Machine-learning estimates, not calculations

{"compound": "orthorhombic LiC(101)/trigonal CaZn2P2(10-11)", "method": "ML-r2SCAN+rVV10", "W_sep [J/m2]": 0.9}
{"compound": "Fm-3m YPo(100) on I4/mcm Mo2B(001)", "method": "ML-r2SCAN+rVV10", "W_sep [J/m2]": 2.1}
{"compound": "C15 YPt2(110)/rhombohedral Ti5Al2C3(0001)", "method": "ML-r2SCAN+rVV10", "W_sep [J/m2]": 4.3}
{"compound": "orthorhombic InI(111)/orthorhombic TlI(111)", "method": "ML-r2SCAN+rVV10", "W_sep [J/m2]": 0.4}
{"compound": "cubic LaRh2(100)/cubic Si(100)", "method": "ML-r2SCAN+rVV10", "remark": "this method failed a lab check: work of separation", "W_sep [J/m2]": 3.9}
{"compound": "TiN(001) on MgTiO3(0001) (ilmenite structure)", "method": "ML-r2SCAN+rVV10", "remark": "this method failed a lab check: a work of adhesion's change between two substrates", "W_sep [J/m2]": 0.9}
{"compound": "tetragonal Zr9S2(101)/orthorhombic YGe(010)", "method": "ML-r2SCAN+rVV10", "W_sep [J/m2]": 2.8}
{"compound": "hexagonal NiSb(0001)/tetragonal Ba2ZnN2(110)", "method": "ML-r2SCAN+rVV10", "remark": "this method failed a lab check: work of separation", "W_sep [J/m2]": 1.9}
{"compound": "P63/mmc Sr(10-10) on F-43m ScAuSn(110)", "method": "ML-r2SCAN+rVV10", "remark": "this method failed a lab check: work of separation", "W_sep [J/m2]": 2.1}
{"compound": "perovskite LaLuO3(001)/hexagonal SrP(10-10)", "method": "ML-r2SCAN+rVV10", "W_sep [J/m2]": 1.3}
{"compound": "Fm-3m LuS(100) on F-43m BN(100)", "method": "ML-r2SCAN+rVV10", "remark": "this method failed a lab check: work of separation", "W_sep [J/m2]": 3.4}
{"compound": "Al(111) on HfSiO4(100) (zircon structure)", "method": "ML-r2SCAN+rVV10", "remark": "this method failed a lab check: a work of adhesion's change between two substrates", "W_sep [J/m2]": 0.8}
{"compound": "Sn(100)/Ti2N(111)", "method": "ML-r2SCAN+rVV10", "remark": "this method has passed no lab check, and failed one on pairs that react", "W_sep [J/m2]": 2}
{"compound": "trigonal GeO2(10-10)/orthorhombic AlGaN2(100) [wurtzite (11-20)]", "method": "ML-r2SCAN+rVV10", "W_sep [J/m2]": 3.4}
{"compound": "Au(111)/corundum-structured Ga2O3(0001)", "method": "ML-r2SCAN+rVV10", "remark": "this method failed a lab check: a work of adhesion's change between two substrates", "W_sep [J/m2]": 0.8}
{"compound": "Td-WTe2(001)/trigonal SrZn2P2(0001)", "method": "ML-r2SCAN+rVV10", "remark": "this method failed a lab check: work of separation", "W_sep [J/m2]": 0.4}
{"compound": "cubic Ir(100)/monoclinic TaSb2(10-1)", "method": "ML-r2SCAN+rVV10", "W_sep [J/m2]": 3.2}
{"compound": "tetragonal BaO2(001)/orthorhombic LaCrO3(100)", "method": "ML-r2SCAN+rVV10", "W_sep [J/m2]": 0.9}
{"compound": "rhombohedral MgPdF6(0001)/hexagonal MoS2(0001)", "method": "ML-r2SCAN+rVV10", "W_sep [J/m2]": 0.4}
{"compound": "cubic YPd3(111)/hexagonal MoC(10-10)", "method": "ML-r2SCAN+rVV10", "W_sep [J/m2]": 3.6}
{"compound": "P63/mcm Hf5Al3N(10-10) on Cmce CoGe2(201)", "method": "ML-r2SCAN+rVV10", "W_sep [J/m2]": 3.1}
{"compound": "P63/mmc Ti3Al(0001) on P6/mmm NdGa2(0001)", "method": "ML-r2SCAN+rVV10", "W_sep [J/m2]": 3.2}
{"compound": "Fm-3m PbTe(100) on Cmc21 K2S3(010)", "method": "ML-r2SCAN+rVV10", "W_sep [J/m2]": 0.4}
{"compound": "hexagonal Nb3S4(10-10)/cubic TaC(100)", "method": "ML-r2SCAN+rVV10", "W_sep [J/m2]": 1.8}
{"compound": "Fe(110)/NiSi(111)", "method": "ML-r2SCAN+rVV10", "remark": "this method has passed no lab check, and failed one on pairs that react", "W_sep [J/m2]": 4.1}
{"compound": "Ca(001) on Ta2O5(110) (B-type pentoxide structure)", "method": "ML-r2SCAN+rVV10", "remark": "this method failed a lab check: a work of adhesion's change between two substrates", "W_sep [J/m2]": 1.8}
{"compound": "orthorhombic IrGe(001)/orthorhombic ZrGe2(010)", "method": "ML-r2SCAN+rVV10", "W_sep [J/m2]": 2.9}
{"compound": "hexagonal LaGa2(10-12)/cubic VN(100)", "method": "ML-r2SCAN+rVV10", "W_sep [J/m2]": 1.5}
{"compound": "tetragonal HfO2(001)/cubic Y2Ti2O7(100)", "method": "ML-r2SCAN+rVV10", "W_sep [J/m2]": 2.1}
{"compound": "hexagonal AlB2(0001)/triclinic CaGe2O5(010)", "method": "ML-r2SCAN+rVV10", "remark": "this method failed a lab check: work of separation", "W_sep [J/m2]": 1.1}
{"compound": "Pd(111)/MgTiO3(0001)", "method": "ML-r2SCAN+rVV10", "remark": "this method failed a lab check: a work of adhesion's change between two substrates", "W_sep [J/m2]": 1}
{"compound": "monoclinic V2O5(001)/trigonal Tm2O2S(0001)", "method": "ML-r2SCAN+rVV10", "W_sep [J/m2]": 0.5}